Rough figures, taken from calculations and perturbed at random

Task: estimate the approximate HSE06 result for a S atom occupying a N site beside a S_N substitution in wurtzite AlN (P63mc).
Answer: binding energy for E_F pinned at mid-gap -0.74 eV

Task: estimate the approximate r2SCAN result for the +2 state of interstitially diffusing Be in MgO (rock-salt).
Answer: diffusion barrier (in all three dimensions) 1.85 eV

Task: estimate the approximate HSE06 result for N substituting for B in h-BN (P63/mmc) (remark: N_B(+2) may not be converged).
Answer: +2/+1 level, VBM-referenced -0.25 eV

Q: What does approximate HSE06 give for a nearest-neighbor pair of interstitial F and As on the Si site in SiGe, ordered as zinc blende (the real alloy is random) (remark: As_Si–F_i(+2) can rearrange into a lower defect)?
A: The transition level below conduction band (+2/0) is 0.3 eV.

Task: estimate the approximate HSE06 result for phosphorus substituting for silicon paired with a missing oxygen atom in zircon, ZrSiO4.
Answer: binding energy evaluated at the valence band's top -0.87 eV

Task: estimate the approximate HSE06 result for a F_O substitution next to a vacancy on the Ge site in rutile GeO2 (remark: the host may rearrange around F_O–v_Ge(0); F_O–v_Ge can rearrange into a lower defect; v_Ge(0) can rearrange into a lower defect; the host may rearrange around v_Ge(0); v_Ge can rearrange into a lower defect).
Answer: neutral binding energy 3.99 eV

Task: estimate the approximate HSE06 result for a nearest-neighbor pair of N replacing an O atom and Al substituting for Y in cubic Y2O3 (Ia-3).
Answer: (+3/+2) level measured from the valence band maximum 1.72 eV

Q: What does approximate HSE06 give for Be on the C site paired with an O atom occupying a C site in C (Fd-3m)?
A: The binding energy (positive if they attract) (Be_C(0) + O_C(+1) → Be_C–O_C(+1)) is 4.4 eV.

Task: estimate the approximate r2SCAN result for Au_Al–V_Al pair in Al (Fm-3m) (fcc).
Answer: migration barrier (in all three dimensions) 0.67 eV

Q: What does approximate HSE06 give for the 1NN complex of one C atom in place of a host O atom with a single Zr atom replacing Al in corundum (Al2O3)?
A: The ε(0/-1) − E_V is 4.53 eV.

Q: What does approximate r2SCAN give for mobile interstitial P with charge +5 in HfSiO4 (I41/amd) (zircon-type) (remark: r2SCAN's barrier changed by -0.31 eV from the smaller supercell to the larger, so it may not be converged in the cell's size; In r2SCAN a form with the displaced host atom further from the guest, or the host further rearranged, lies up to 0.6 eV below the lowest compact form)?
A: The long-range migration barrier (along [0 0 1]) is 1.41 eV.

Q: What does approximate r2SCAN give for As in interstitial configuration [+1] in ZnS (F-43m) (zinc-blende)?
A: The migration barrier (in all three dimensions) is 0.62 eV.

Task: estimate the approximate r2SCAN result for Cu_i in the +2 charge state in Ga2O3 (β-phase, unpaired electrons: 1).
Answer: migration barrier (along [0 1 0]) 0.09 eV

Q: What does approximate HSE06 give for the C_Si-Mg_Si pair in 4H-SiC?
A: The binding energy (attraction positive) for C_Si(0) + Mg_Si(-2) → C_Si–Mg_Si(-2) is -0.01 eV.

Q: What does approximate HSE06 give for O on the N sublattice and B on the Si sublattice side by side in Si2N2O (Cmc21)?
A: The binding energy (attraction positive) for B_Si(0) + O_N(+1) → B_Si–O_N(+1) is 1.13 eV.

Task: estimate the approximate HSE06 result for a V_Se vacancy next to the Se vacancy in zinc-blende ZnSe (F-43m).
Answer: complex binding energy, v_Se(0) + v_Se(+2) → v_Se–v_Se(+2) 0.47 eV